Surrogate-model predictions for real and hypothetical materials:

- Zr2TiRh4P4 in Pm, #6: ML-r2SCAN meta-GGA reflectance (450 nm) 49 %
- Ag4GaZn10 in C2/m, #12: ML-r2SCAN meta-GGA reflectance (450 nm) 77 %
- Fe8Ag in I4/mmm, #139: ML-r2SCAN meta-GGA reflectance (450 nm) 50 %
- Pd8Ga2Ag in C2/m, #12: ML-r2SCAN meta-GGA reflectance (450 nm) 55 %